Surrogate-model predictions

{"formula": "bulk hexagonal BN", "case": "Sb on B's site next to Sb on B's site", "xc": "surrogate HSE06", "binding energy for Sb_B(+2) + Sb_B(+2) → Sb_B–Sb_B(+4) [eV]": -2.47}
{"formula": "wurtzite GaN", "case": "Na on Ga's site next to interstitial H", "xc": "ML-predicted HSE06", "binding energy (positive if they attract) (Na_Ga(-1) + H_i(+1) → Na_Ga–H_i(0)) [eV]": 1.82}
{"formula": "monoclinic HfO2", "sg": "P21/c", "case": "Mg occupying one Hf site next to a single O interstitial", "xc": "ML-estimated HSE06", "binding energy (positive if they attract) (Mg_Hf(-2) + O_i(0) → Mg_Hf–O_i(-2)) [eV]": 0.6}
{"formula": "silicon", "case": "complex of the Sr-on-Si substitution and interstitial H at nearest-neighbour separation", "xc": "estimated HSE06", "binding energy with the Fermi level at the valence band's top [eV]": 0.9}
{"formula": "diamond-cubic Ge", "case": "nearest-neighbour pair of Sn on the Ge sublattice and Si at a site normally held by Ge", "xc": "surrogate HSE06", "binding energy (attraction positive) for Si_Ge(0) + Sn_Ge(0) → Si_Ge–Sn_Ge(0) [eV]": 0.01}
{"formula": "wurtzite AlN", "sg": "P63mc", "case": "Ca in place of one Al atom paired with a W_Al substitution", "xc": "estimated HSE06", "Fermi-level-dependent binding energy at the conduction band's bottom [eV]": -0.4}
{"formula": "rutile SnO2", "sg": "P42/mnm", "case": "Hf on Sn's site next to Sb on Sn's site", "xc": "ML-estimated HSE06", "binding energy in the neutral charge state [eV]": 0.07}
{"formula": "monoclinic ZrO2", "case": "complex of In on the Zr site and a Be_i interstitial", "xc": "surrogate HSE06", "reaction energy gain for In_Zr(-1) + Be_i(+2) → In_Zr–Be_i(+1) [eV]": 0.76}